Estimates, from a fitted model

For each compound: ML-estimated band gap [eV]; ML-estimated formation enthalpy [eV/atom]; ML-estimated volume per atom [Å³]
NaGa2O4 4.04 -2.15 12.48
Fe2Se2O7 2.45 -1.24 13.11
HfTe0.8O1.2 1.47 -2.66 18.38
Ca3Y6HfSe14 1.86 -2.10 25.4
ordered Na0.5Cs0.5VO3 2.92 -2.42 16.78
Cu3NbS3.65Se0.35 2.49 -0.70 20.4
CaSH8PdC4O 2.98 -0.38 11.02
Ag3WO3F3 3.12 -1.54 14.20
LiMgAlH6 4.68 -0.21 9.26
Cs0.95Rb0.05SbTe2 0.51 -0.58 40.7
Ba2MnCoWO8 1.97 -2.49 13.16
rhombohedral MnH2SiO4 [R-3] 5.36 -2.15 10.18
V0.9Ta0.1CdO3 1.58 -2.12 11.72
CdCl2O4 3.74 -0.37 15.95
ZrFe0.1Mn0.9Se3 1.07 -1.23 23.2
Ti2SBr2 0.95 -1.46 21.7
Lu2Ge0.36Si1.64O7 6.63 -3.45 12.06
Cu3NbS3.97Se0.03 2.58 -0.71 20.3
Bi3Se2Cl0.25N0.75O11 3.61 -1.00 15.02
Eu2CoGe2S6O 2.01 -1.37 22.2
Ca0.4Sr1.6MgSi2O7 6.90 -3.35 13.51
K1.4Na0.6Gd2As2Se9 1.64 -1.05 27.5
MnBiBrO2 2.39 -1.49 18.19
PdBiS2Br 1.10 -0.51 23.2
Li3PrB2O6 6.10 -2.87 10.32
Li2IrS3 1.34 -0.95 15.59
K1.01Ag0.99MnSnSe4 1.61 -0.68 28.1
Cs3Bi1.52Sb0.48Br9 2.47 -1.34 38.4
BaLuS2F 3.09 -2.90 22.8
Cd0.85Zn0.15Al2Se4 3.06 -0.99 25.1
BaSc2Se4 1.74 -2.07 25.7
Tb0.9Lu0.1FeO3 [Pnma] 2.03 -2.87 11.43